## Cd(0001) covered by CuAl(001)
ML-r2SCAN+rVV10 results
remark: this method failed a lab check
W_sep: 1.75 J/m²

## Ta8Nb4Ga9 (space group P6/mmm)
ML-DFT (r2SCAN) results
shear modulus G: 109 GPa

## ScMnAg6 (space group P4/mmm, tetragonal)
ML-DFT (PBEsol) results
ρ(300 K): 13.5 μΩ·cm

## barium metaphosphate(001) (space group C2221, orthorhombic), from the bulk band edges
ML-DFT (r2SCAN) results
ionization energy: 6.57 eV

## MoPd5Ag2 (space group I4/mmm), (001) surface
an ML model of the study of adsorption in HSE06 (starting from r2SCAN+rVV10's structures) results
ΔE_ads(COOH) at the HSE06 level: -0.49 eV

## K(110) on a tetragonal zirconia-type ZrO2(001) substrate
ML-r2SCAN+rVV10 with HSE06 band edges results
Ec − EF at the interface: 0.46 eV

## non-crystalline B0.11C0.75H0.14 (mass density 2.943 g cm⁻³)
ML-r2SCAN+rVV10 results
remark: a learned potential made the glass
Young modulus: 610 GPa

## Ge0.875Si0.125–Ge0.4375Si0.5625 heterointerface grown on Si(001)
ML-HSE06+SOC results
remark: this method failed a lab check
conduction band discontinuity ΔEc (positive if higher in the second layer): -0.18 eV

## Sr3Mn2O7 (space group Cmcm, orthorhombic)
ML-r2SCAN+U results
valence-band hole effective mass: 4.5 m_e

## SrSnSe2 (space group P3, trigonal)
ML-hybrid DFT (HSE06) results
predicted Eg: 1.25 eV

## CuCd2GaSe2S2 (space group Cm, monoclinic)
ML-r2SCAN+rVV10 results
shear modulus G: 18.7 GPa

## TaPd3/c-BN(001) interface
ML-r2SCAN with HSE06 band edges results
remark: this method failed a lab check
Ec − EF at the interface: 3.13 eV

## InWN3 (space group P21/m), O on N's site
ML-r2SCAN with HSE06 band edges results
remark: further charges may be stable
(0/1+) donor level above the valence band: 2.04 eV

## ZrB2(10-11) covered by Ca2Ta2O7(110), coincidence cell 3
ML-r2SCAN+rVV10 results
remark: this method failed a lab check
W_sep: 1.33 J/m²

## Na2FeGaSi4O12 (space group C2, monoclinic)
ML-hybrid DFT (HSE06) results
predicted Eg: 4.36 eV

## amorphous Al74Si19Sc7 oxide
ML-hybrid DFT (HSE06) results
remark: a learned potential made the glass
predicted band gap Eg including band-tail states: 5.48 eV

## a-Cu47Ta46Zr7
ML-DFT (r2SCAN) results
remark: a learned potential made the glass; the modulus is about 15% above a fully relaxed glass's
Young modulus: 114 GPa

## Ba3Al2F12 (space group Pnnm, orthorhombic), oxygen dopant on a fluorine site (O_{F})
ML-hybrid DFT (HSE06) results
remark: further charges may be stable
(1−/0) acceptor level above the valence band: 3.35 eV

## Ge3Te4(130) (space group Cmmm, orthorhombic)
ML-r2SCAN+rVV10 results
workfunction: 4.82 eV

## NaBa(OH)3 (space group P42bc, tetragonal)
ML-DFT (r2SCAN) results
shear modulus G: 21.2 GPa

## RaNaEu2F9 (space group P-3, trigonal)
ML-hybrid DFT (HSE06) results
predicted Eg: 4.96 eV

## TiTe5 bilayer
ML-r2SCAN+rVV10 results
remark: this method failed a lab check
work of separation W_sep: 0.291 J/m²

## Bi2TeS2 (space group R3m, rhombohedral), nitrogen dopant on a sulfur site (N_{S})
ML-hybrid DFT (HSE06) results
remark: further charges may be stable
(0/1+) donor level above the valence band: 0.14 eV

## Ni5Ga4Ge (space group P4/m, tetragonal)
ML-DFT (r2SCAN) results
remark: without LO-TO splitting
ω_max(Γ): 263 cm^-1

## Sc4RhBi (space group P21/m, monoclinic)
ML-DFT (r2SCAN) results
shear modulus G: 29.6 GPa

## Cu3Mg5BeN6 (space group C2, monoclinic)
ML-DFT (r2SCAN) results
compression modulus: 132 GPa

## Cs3ZnH5 (space group I4/mcm, tetragonal), barium dopant on a cesium site (Ba_{Cs})
ML-r2SCAN with HSE06 band edges results
remark: further charges may be stable
(0/1+) donor level above the valence band: 3.34 eV

## Rh3Si4 (space group Pnma), (011) surface
an ML model of the study of adsorption in HSE06+D4 (starting from r2SCAN's structures) results
O adsorption energy (HSE06+D4): -0.84 eV

## La2Zn3Ge3O12 (space group P4/nmm, tetragonal)
ML-DFT (r2SCAN) results
compression modulus: 136 GPa

## non-crystalline As44Te35Sn21
ML-r2SCAN+rVV10 results
remark: a learned potential made the glass
formation energy relative to the pure elements: 0.03 eV atom⁻¹

## Nb2Si2PdPt (space group Cmcm, orthorhombic)
ML-DFT (r2SCAN) results
predicted Eg: 0.00 eV

## largely disordered Al3Pt/a-HfO2 stack, interfacial oxygen 4.5 nm⁻²
ML-DFT (r2SCAN) results
remark: a learned potential made the glass; this method failed a lab check
gate electrode EWF: 3.50 eV